Approximate values from a learned model for real and hypothetical materials:

ML-r²SCAN gives W$_{4}$Rh$_{2}$Pr$_{2}$NaO$_{16}$ (space group Pnma) a formation enthalpy of -2.33 eV atom⁻¹.
ML-r2SCAN+rVV10 with HSE06 band edges gives the P$\bar{3}$m1 TiSe$_{2}$(0001)/F$\bar{4}$3m LiAlGe(110) interface (remark: this method failed a lab check) an electron barrier height of 0.29 eV.
ML-BEEF-vdW, on RPBE's structures predicts that a (100)-oriented surface of Ag$_{3}$Sb (silver antimonide) (space group Pm$\bar{3}$m) has a BEEF-vdW sulfur adsorption energy E$_{ads}$ of -0.26 eV.
ML-r²SCAN gives NiPtCu$_{6}$ intermetallic (space group P4/mmm) a formation enthalpy of -0.05 eV atom⁻¹.
ML-r2SCAN+rVV10 with HSE06 band edges predicts that the VS$_{2}$/ML MoSSe (Se side down) contact (remark: this method failed a lab check) has an electron barrier height of 1.66 eV.
ML-r²SCAN predicts that a largely disordered Y$_{3}$Cr/HfSiO$_{4}$ stack (remark: a learned potential made the glass) has an unrelaxed interfacial separation energy per unit area of 3.59 J m-2.
ML-r2SCANh gives SrCa$_{3}$Zr$_{4}$O$_{12}$ (strontium calcium zirconium oxide) (space group I4mm) (remark: without LO-TO splitting) an ω$_{max}$(Γ) of 795 1/cm.
ML-HSE06 gives Bi$_{8}$TiF$_{6}$ (bismuth titanium fluoride) (space group C2/m) an optical permittivity ε$_{opt}$ of 10.1.